Output of a DFT surrogate for materials that may not exist (not first-principles results):

* SrCu8Si4 in I4/m: ML-r2SCAN daylight transmittance of a 10 nm film 22.6 %
* MgSc2S4(110) [Fd-3m]/Si3Ge(112) [P-4m2] [diamond structure (110)]: ML-r2SCAN+rVV10 interface dipole -0.52 eV
* MnZn2Al3 in P4/mmm: ML-r2SCAN solar-weighted absorptance of an optically thick sample 29.5 %
* Mn4Fe3Ni9N16 in Pmc2_1: ML-r2SCAN interband contribution to ε_2 at 0.5 eV 51
* BeHgTe2 in I-42d, substitutional Al on the Hg site (AlHg), optimal growth conditions for forming the defect: ML-r2SCAN+rVV10 with HSE06 band edges (remark: further charges may be stable) defect formation energy ΔH_D,q (q = 0, E_F = E_V) 1.20 eV
* ScAl4Ga in P3m1: ML-r2SCAN interband contribution to ε_2 at 0.75 eV 99
* Sr2BaAg6 in P6/mmm: ML-r2SCAN solar-weighted absorptance of an optically thick sample 37.7 %
* BaPt3Si2 in P6/mmm: ML-r2SCAN binding energy per atom relative to free atoms (SOC included) 5.27 eV per atom
* InVN2 in I4mm: ML-r2SCAN density ρ 6.57 g/cc
* CsSn2Te2Ir in P2_1: ML-r2SCAN+rVV10 and r2SCAN energy-harvesting figure of merit FOM_max 0.30 GPa
* CaZrSc2C15 in Iba2: ML-r2SCAN θ_D (from mean phonon frequency) 1171 K
* ordered K3.5Rb0.5HgAs1.5P2.5 in P-3m1: ML-r2SCAN+rVV10 energy offset of the second conduction band from the first 0.27 eV
* ZnVO3F in P2_1/m: ML-r2SCAN F_vib including zero-point energy at 600 K -51 meV atom⁻¹
* RbPrSiSe4 in P2_1: ML-r2SCAN+rVV10 and r2SCAN highest shear-mode piezoelectric charge coefficient 11.2 pC/N
* Na2Sn2UTe4 in C2/m: ML-r2SCAN+rVV10 E_form (SOC) -0.76 eV per atom
* Ca2Ga4Zn3In in P-4m2: ML-r2SCAN total density of states (TDOS) at E_F 0.271 per eV per atom